Estimated by a model fitted to DFT

Task: estimate the surrogate r²SCAN+rVV10 result for Nb4AlC3(0001) (P6_3/mmc) on a tin diselenide (0001) (P-3m1) substrate (remark: this method failed a lab check: work of separation).
Answer: ideal work of separation 3.5 J m⁻²

Task: estimate the surrogate r²SCAN+rVV10 result for ditantalum boride (001) (I4/mcm) on a tungsten(100) (Pm-3n) substrate.
Answer: ideal work of separation 6.2 J m⁻²

Q: What does surrogate r²SCAN+rVV10 give for CoGa3(001) (P4_2/mnm) on a vanadium(110) (Im-3m) substrate?
A: The ideal work of separation is 3.9 J m⁻².

Task: estimate the surrogate r²SCAN+rVV10 result for P-3m1 TiTe2(0001) on P63/mmc CrSb(10-10).
Answer: ideal work of separation 0.3 J m⁻²

Task: estimate the surrogate r²SCAN+rVV10 result for Fm-3m Ag(110) on P63/mmc MoS2(0001) (remark: this method failed a lab check: work of separation).
Answer: ideal work of separation 0.8 J m⁻²

Q: What does surrogate r²SCAN+rVV10 give for PdCoO2(01-15) (R-3m) on a tungsten carbide (10-10) (P-6m2) substrate?
A: The ideal work of separation is 3.2 J m⁻².

Q: What does surrogate r²SCAN+rVV10 give for VFeSb(100) (F-43m) on a Sr3P4(110) (Fdd2) substrate?
A: The ideal work of separation is 1.8 J m⁻².

Task: estimate the surrogate r²SCAN+rVV10 result for a zirconium(0001) coating on pentatitanium trisilicide (10−10) (Mn5Si3 type) (remark: this method has passed no lab check, and failed one on pairs that react).
Answer: ideal work of separation 3.8 J m⁻²

Task: estimate the surrogate r²SCAN+rVV10 result for diplatinum silicide (112) (I4/mmm) on an ytterbium(111) (Fm-3m) substrate.
Answer: ideal work of separation 3.7 J m⁻²

Q: What does surrogate r²SCAN+rVV10 give for sodium bromide (110) (Fm-3m) on a barium bismuthate (111) (C2/m) substrate?
A: The ideal work of separation is 0.6 J m⁻².

Task: estimate the surrogate r²SCAN+rVV10 result for silver(111) (Fm-3m) on a cadmium sulfide (0001)A (P6_3mc) substrate (remark: this method failed a lab check: work of separation).
Answer: ideal work of separation 0.9 J m⁻²

Q: What does surrogate r²SCAN+rVV10 give for bismuth(0001) (R-3m) on a Ti2GaN(10-10) (P6_3/mmc) substrate?
A: The ideal work of separation is 1 J m⁻².

Task: estimate the surrogate r²SCAN+rVV10 result for a lead(001) coating on B-terminated titanium diboride (0001) (aluminium diboride type) (remark: this method has passed no lab check, and failed one on pairs that react).
Answer: ideal work of separation 2 J m⁻²

Task: estimate the surrogate r²SCAN+rVV10 result for zirconium tritelluride (001) (P2_1/m) on an YRh2(100) (Fd-3m) substrate.
Answer: ideal work of separation 1.7 J m⁻²

Task: estimate the surrogate r²SCAN+rVV10 result for Pnnm CuSe2(101) on Fm-3m NaF(100) (remark: this method failed a lab check: work of separation).
Answer: ideal work of separation 0.2 J m⁻²

Q: What does surrogate r²SCAN+rVV10 give for P63/mmc Hf(0001) on Pm-3n V3Ge(111)?
A: The ideal work of separation is 4.2 J m⁻².

Task: estimate the surrogate r²SCAN+rVV10 result for I41/amd Mo2N(100) on Fm-3m Ni(100).
Answer: ideal work of separation 3.9 J m⁻²

Q: What does surrogate r²SCAN+rVV10 give for iron(111) (Im-3m) on a TmTl(111) (Pm-3m) substrate?
A: The ideal work of separation is 3 J m⁻².

Task: estimate the surrogate r²SCAN+rVV10 result for gallium(100) (Cmce) on an yttrium disilicide (10-11) (P6/mmm) substrate.
Answer: ideal work of separation 1.3 J m⁻²

Q: What does surrogate r²SCAN+rVV10 give for Cr5B3(101) (I4/mcm) on a diiridium phosphide (110) (Fm-3m) substrate?
A: The ideal work of separation is 4.6 J m⁻².

Q: What does surrogate r²SCAN+rVV10 give for osmium(0001) (P6_3/mmc) on a boron phosphide (110) (F-43m) substrate (remark: this method failed a lab check: work of separation)?
A: The ideal work of separation is 3.2 J m⁻².

Task: estimate the surrogate r²SCAN+rVV10 result for an aluminum(001) coating on PtCoO2(11−20) (delafossite type) (remark: this method has passed no lab check, and failed one on pairs that react).
Answer: ideal work of separation 3.3 J m⁻²

Task: estimate the surrogate r²SCAN+rVV10 result for a palladium(111) coating on ruthenium diboride (210) (ruthenium diboride type) (remark: this method has passed no lab check, and failed one on pairs that react).
Answer: ideal work of separation 4 J m⁻²

Task: estimate the surrogate r²SCAN+rVV10 result for nickel carbide (10-14) (R-3c) on a strontium selenide (100) (Fm-3m) substrate (remark: this method failed a lab check: work of separation).
Answer: ideal work of separation 1.6 J m⁻²

Task: estimate the surrogate r²SCAN+rVV10 result for diniobium carbide (100) (Pnma) on a diiron boride (001) (I4/mcm) substrate.
Answer: ideal work of separation 3.6 J m⁻²

Q: What does surrogate r²SCAN+rVV10 give for Fd-3m LaPt2(100) on Pm-3m KMgF3(100) (remark: this method failed a lab check: work of separation)?
A: The ideal work of separation is 1.4 J m⁻².

Task: estimate the surrogate r²SCAN+rVV10 result for niobium digermanide (10-10) (P6_222) on a PtAl(100) (P2_13) substrate.
Answer: ideal work of separation 2.4 J m⁻²

Task: estimate the surrogate r²SCAN+rVV10 result for LaZn5(11-21) (P6/mmm) on a Cu3Al(100) (Pmmn) substrate.
Answer: ideal work of separation 2.8 J m⁻²

Task: estimate the surrogate r²SCAN+rVV10 result for a palladium(111) coating on scandium phosphate (100) (zircon type) (remark: this method failed a lab check: a work of adhesion's change between two substrates).
Answer: ideal work of separation 0.8 J m⁻²

Task: estimate the surrogate r²SCAN+rVV10 result for a lead(111) coating on lithium aluminate (100) (γ-LiAlO2 type) (remark: this method failed a lab check: a work of adhesion's change between two substrates).
Answer: ideal work of separation 0.3 J m⁻²

Q: What does surrogate r²SCAN+rVV10 give for titanium monosilicide (001) (Pnma) on a barium orthotitanate (001) (P2_1/c) substrate (remark: this method failed a lab check: work of separation)?
A: The ideal work of separation is 1.1 J m⁻².

Task: estimate the surrogate r²SCAN+rVV10 result for CaPtO3(010) (Cmcm) on a RbLaO2(0001) (R-3m) substrate.
Answer: ideal work of separation 1.1 J m⁻²